{"compound": "orthorhombic Mg3V2O8 (magnesium vanadium oxide)", "space_group": "Cmc21", "method": "ML-r2SCAN+U and HSE06", "largest thickness coupling k2 [%]": 0.56}
{"compound": "orthorhombic Sr5Fe4O11 (strontium iron oxide)", "space_group": "Pmn21", "method": "ML-r2SCAN+rVV10 and HSE06", "largest thickness coupling k2 [%]": 0.71}
{"compound": "orthorhombic Rb2Se3 (rubidium selenide)", "space_group": "Cmc21", "method": "ML-r2SCAN+rVV10 and r2SCAN", "largest thickness coupling k2 [%]": 3.34}
{"compound": "orthorhombic K2HgGeS4", "space_group": "Pmn21", "method": "ML-r2SCAN", "largest thickness coupling k2 [%]": 1.89}
{"compound": "tetragonal AgBMoWO8", "space_group": "I-4", "method": "ML-r2SCAN", "largest thickness coupling k2 [%]": 0.26}
{"compound": "half-Heusler YNiSb", "method": "ML-r2SCAN", "largest thickness coupling k2 [%]": 0.60}
{"compound": "hexagonal FeO2 (iron oxide)", "space_group": "P63mc", "method": "ML-r2SCAN+U+rVV10 and r2SCAN+U", "largest thickness coupling k2 [%]": 0.14}
{"compound": "triclinic Rb3Fe3Se2S4", "space_group": "P1", "method": "ML-r2SCAN and HSE06", "largest thickness coupling k2 [%]": 0.45}
{"compound": "BaYSi4As7", "space_group": "P63mc", "method": "ML-r2SCAN", "largest thickness coupling k2 [%]": 0.14}
{"compound": "tetragonal Ba2Be2SbPO", "space_group": "I4mm", "method": "ML-r2SCAN+rVV10 and r2SCAN", "largest thickness coupling k2 [%]": 1.32}
{"compound": "As3IrRu2O12", "space_group": "I-43m", "method": "ML-PBEsol+U", "largest thickness coupling k2 [%]": 0.28}
{"compound": "Ba2BiInS5", "space_group": "Cmc21", "method": "ML-r2SCAN+rVV10 and r2SCAN", "largest thickness coupling k2 [%]": 0.60}
{"compound": "hexagonal BaYSi4N7", "space_group": "P63mc", "method": "ML-r2SCAN", "largest thickness coupling k2 [%]": 0.14}
{"compound": "Ni2GaPN4", "space_group": "I-4", "method": "ML-r2SCAN", "largest thickness coupling k2 [%]": 0.95}
{"compound": "orthorhombic Lu2CO", "space_group": "Pna21", "method": "ML-r2SCAN", "largest thickness coupling k2 [%]": 4.65}
{"compound": "CsHoHgGeS5", "space_group": "P212121", "method": "ML-r2SCAN+rVV10 and r2SCAN", "largest thickness coupling k2 [%]": 0.14}